formula  symmetry  system  method  remark  result
crystalline TiN/a-HfO2  -  -  ML-DFT-r2SCAN  a learned potential made the glass  work of separation with slabs frozen at the interface geometry 1.80 J/m^2
CsBiNb2O7  Pmc21  -  ML-DFT-r2SCAN  -  estimated band gap 3.08 eV
Ca4As2O (001) on top of InGaAs2 (001) [zincblende (100)]  -  -  ML-r²SCAN+rVV10 with HSE06 band edges  -  valence band lineup (film measured from the substrate) -0.46 eV
TiGa3/CdSe (000-1)  -  -  ML-DFT-r2SCAN  -  interface energy per unit area 0.69 J/m^2
glassy Zn0.86W0.08Zr0.06O1.22  -  -  ML-r²SCAN+rVV10  a learned potential made the glass  density ρ 5.86 g/cm^3
amorphous La50Co25Ge25 oxide  -  -  ML-DFT-r2SCAN  a learned potential made the glass  static relative permittivity 18.1
Mo (110) deposited on NdOCl (001)  -  -  ML-r²SCAN+rVV10 with HSE06 band edges  this method failed a lab check; 4f levels left out  n-type Schottky barrier 1.83 eV
Cs9Tl3Sb4O16  P2/c  cobalt interstitial  an ML model of the study of a defect (r²SCAN, against HSE06's band edges)  further charges may be stable  E_f(defect) at EF = (EV + EC)/2 for the most favorable chemical potentials 1.92 eV
ScTa2Ru  Immm  -  ML-DFT-r2SCAN  -  ωp 4.79 eV
glassy Sb0.31Se0.59S0.1  -  -  an ML model of a learned potential  -  density ρ 4.93 g/cm^3
Pr3NO3  P1  absolute temperature 300 K  ML-DFT-r2SCAN  -  lattice thermal conductivity κ_pure of isotopically pure material 4.1 W m-1 K-1
crystalline Zr3WN4/a-ZrO2, with 2 O/nm² at the interface  -  -  ML-DFT-r2SCAN  a learned potential made the glass  work of separation with slabs frozen at the interface geometry 4.67 J/m^2
Mg2Zr8Te3Se3O30  Cmmm  -  ML-DFT-r2SCAN  without LO-TO splitting  top zone-centre optical mode 876 1/cm
MgIn2SnO6  R3  O migration by the vacancy mechanism, charge: -2, path: the easiest  ML-HSE06 on a learned potential's paths  -  migration energy 1.18 eV
Cu(111) on Si3N4(10−10) (β-silicon nitride structure)  -  -  ML-r²SCAN+rVV10  this method failed a lab check  interface separation energy 1.94 J/m^2
MgCdZn2Te4  I-42m  nitrogen substitutional on tellurium  ML-r²SCAN+rVV10 with HSE06 band edges  further charges may be stable  acceptor level (0/-1) above Ev 0.09 eV
Ga0.3125In0.6875As/Al0.5In0.5As heterojunction, strained to InP (001)  -  -  ML-HSE06 + SOC  this method failed a lab check  conduction band lineup (second layer measured from the first layer) 0.63 eV
In0.0625Al0.125Ga0.8125N/Mg0.3125Cd0.25Zn0.4375O heterojunction, strained to In0.0625Ga0.9375N (0001)  -  -  ML-HSE06 + SOC  this method failed a lab check  valence band lineup (first layer measured from the second layer) 0.10 eV
glassy Ge0.4Si0.09Sb0.06Te0.19S0.26  -  -  an ML model of a learned potential  -  density ρ 4.13 g/cm^3
Ni2AlO4  Fd-3m  one aluminum and one nickel atom with their lattice sites swapped, charge: 0  ML-r²SCAN+U  -  total energy change on exchanging the positions of two nearby atoms 0.31 eV
crystalline Hf3YN4/a-HfO2, with 7 O/nm² at the interface  -  -  ML-DFT-r2SCAN  a learned potential made the glass  work of separation with slabs frozen at the interface geometry 4.96 J/m^2
glassy Ag0.22Te0.53Se0.25  -  -  ML-r²SCAN+rVV10  a learned potential made the glass  formation energy 0.06 eV atom⁻¹
K2CeP2  P-3m1  (0001) surface  ML-DFT-r2SCAN  -  IP 1.79 eV
Sc3GaS2  I4/mmm  -  ML-DFT-r2SCAN  -  room-temperature resistivity 31.2 uOhm cm